Rough figures, taken from calculations and perturbed at random

Diffusion of interstitial In in monoclinic ZrO2 (+3 charge state) was studied in approximate r²SCAN, where its migration barrier (within the (-1 0 2) plane) equals 1.99 eV. Ge on C's site next to Sn on C's site in C (space group Fd-3m) was studied in approximate HSE06 (remark: Ge_C–Sn_C(+2) may not be converged), where its binding energy (positive if they attract) (Fermi level at the valence band's top) equals -1.64 eV. Within approximate HSE06, C migration by the vacancy mechanism in HfO2 (space group P21/c) (monoclinic, on O's site, paired with a vacancy of O, charge 0) is found to have a migration barrier (along [0 1 0]) of 2.34 eV. The Si-O pair (Si(B)–O(N)) in c-BN was studied in approximate HSE06, where its binding energy (positive if they attract) (Fermi level at mid-gap) equals -0.97 eV. B on Si's site next to Cl on C's site in 4H-SiC (space group P63mc) was studied in approximate HSE06, where its binding energy (positive if they attract) (B_Si(-1) + Cl_C(+2) → B_Si–Cl_C(+1)) equals 2.48 eV. Within approximate HSE06, Hf on Al's site next to a vacancy of O in θ-Al2O3 (space group C2/m) is found to have a binding energy (positive if they attract) (Hf_Al(+1) + v_O(0) → Hf_Al–v_O(+1)) of 0.38 eV. Within approximate HSE06, the H-Al pair (H(i)–Al(Hf)) in monoclinic ordered Hf0.5Zr0.5O2 (space group #7) (alloy in an ordered configuration) (remark: the host may rearrange around Al_Hf(+1)) is found to have a binding energy (positive if they attract) (Fermi level at the host's own trapped hole's level) of 0.09 eV. Within approximate HSE06, the Na-Al pair (Na(i)–Al(Si)) in α-quartz SiO2 (space group #154) is found to have a binding energy (positive if they attract) (Al_Si(-1) + Na_i(+1) → Al_Si–Na_i(0)) of 1 eV. The Li-C pair (Li(i)–C(O)) in beta-Ga2O3 was studied in approximate HSE06, where its transition level above valence band (+1/-1) equals 3.95 eV. The F-Be pair (F(i)–Be(Ga)) in gallium nitride (GaN) was studied in approximate HSE06 (remark: Be_Ga–F_i can rearrange into a lower defect), where its transition level below conduction band (0/-1) equals 2.21 eV. Within approximate HSE06, the vacancy-P pair (V(Ge)–P(Ge)) in zincblende Si0.5Ge0.5 (alloy in an ordered configuration) (remark: P_Ge–v_Ge(0) can rearrange into a lower defect; P_Ge–v_Ge can rearrange into a lower defect; v_Ge(-1) can rearrange into a lower defect) is found to have a binding energy (positive if they attract) (P_Ge(+1) + v_Ge(-1) → P_Ge–v_Ge(0)) of 0.37 eV. Within approximate HSE06, N on O's site next to Zr on Sc's site in cubic Sc2O3 (space group Ia-3) is found to have a transition level above valence band (+2/+1) of 1.56 eV. Within approximate HSE06, the Zn-Li pair (Zn(Ga)–Li(Zn)) in monoclinic indium gallium zinc oxide (InGaZnO4) (space group #10) (alloy in an ordered configuration) is found to have a binding energy (positive if they attract) (Li_Zn(-1) + Zn_Ga(-1) → Li_Zn–Zn_Ga(-2)) of -0.75 eV. Within approximate HSE06, the S-Al pair (S(Si)–Al(Si)) in Si is found to have a binding energy (positive if they attract) (Fermi level at mid-gap) of 1.7 eV. The O-N pair (O(P)–N(P)) in indium phosphide (InP) was studied in approximate HSE06, where its binding energy (positive if they attract) (Fermi level at the conduction band's bottom) equals 0.5 eV. N on O's site next to Y on Zr's site in ZrSiO4 (space group I41/amd) was studied in approximate HSE06, where its binding energy (positive if they attract) (N_O(-1) + Y_Zr(-1) → N_O–Y_Zr(-2)) equals -1.16 eV.